Estimates from a network trained on simulations for possibly hypothetical materials.

ML-r²SCAN+U run on SrV₃O₆ (strontium vanadium oxide) (space group P1̄, #2) finished: G-modulus = 57 GPa
ML-r²SCAN+rVV10 run on Ca3GaP3 (space group Cmce) finished: G-modulus = 33.9 GPa
ML-r2SCAN run on Ba₁₁Co₃AgIr₂N₄ (space group P6̄m2, #187) finished: plasma frequency = 1.34 eV
ML-r²SCAN+rVV10 run on 45.4In₂O₃–22.7Sc₂O₃–31.9SiO₂ glass (mol%) (remark: a learned potential made the glass) finished: E-modulus = 105 GPa